Approximate values from a learned model for materials that may not exist (not calculations):

Hf3Be5Tl(10-17) slab in #166 / ML-RPBE / ΔE_ads(OH) at the RPBE level -2.01 eV
GaHfSe in P4/nmm, (110) surface / ML-RPBE / adsorption energy of atomic carbon at the GGA-RPBE level 2.46 eV
Cu3Pd2(001) slab in #129 / ML-BEEF-vdW, on RPBE's structures / adsorption energy ΔE_H calculated with the BEEF-vdW functional -0.08 eV
Hf6TiN8(0001) slab in #186 / an ML model of the study of adsorption in HSE06 (starting from r2SCAN's structures) / hybrid-DFT (HSE06) adsorption energy for *H -1.17 eV
SrCuGaGe2(001) slab in #119 / ML-RPBE / adsorption energy of atomic hydrogen at the GGA-RPBE level 0.04 eV
Eu2Zn3Ge in Pmc21, (011) surface / ML-RPBE / ΔE_ads(NH2) at the RPBE level -0.66 eV
Pd3Si5(10-1) slab in #14 / ML-RPBE / adsorption energy of atomic chlorine at the GGA-RPBE level -1.06 eV
Mg in Fm-3m, (311) surface / ML-RPBE / ΔE_ads(CO) at the RPBE level -0.52 eV
Ir3Be2P(001) slab in #123 / ML-RPBE / adsorption energy of atomic nitrogen at the GGA-RPBE level 0.08 eV
Y3In5(150) slab in #63 / ML-r²SCAN / adsorption energy of HCOO calculated with the r²SCAN functional -3.58 eV
Hf3Mn4Ta2(11-20) slab in #189 / ML-r²SCAN / r²SCAN adsorption energy of O -3.20 eV
Ac2MgO4(110) slab in #139 / ML-r²SCAN / r²SCAN adsorption energy of H 0.44 eV
ThCo2C2 in I4/mmm, (001) surface / ML-RPBE / adsorption energy of atomic carbon at the GGA-RPBE level 2.05 eV
YbPtAgGe(010) slab in #36 / ML-RPBE / ΔE_ads(OH) at the RPBE level -0.85 eV
YSn3(100) slab in #59 / ML-RPBE / adsorption energy of atomic oxygen at the GGA-RPBE level -0.86 eV
MgZn6Ni2Pt3(10-1) slab in #5 / ML-RPBE / adsorption energy of atomic carbon at the GGA-RPBE level 3.04 eV